{"formula": "Sc4Ga3Cu", "sg": "P4/mmm, tetragonal", "xc": "ML-r2SCAN", "negative ratio of transverse to axial strain": 0.29}
{"formula": "Ag5Bi2O6", "sg": "P-31m, trigonal", "xc": "ML-r2SCAN", "negative ratio of transverse to axial strain": 0.44}
{"formula": "ReAs2", "sg": "P6_3/mmc, hexagonal", "xc": "ML-r2SCAN", "negative ratio of transverse to axial strain": 0.24}
{"formula": "LaCd3Si", "sg": "P4mm", "xc": "ML-r2SCAN", "negative ratio of transverse to axial strain": 0.26}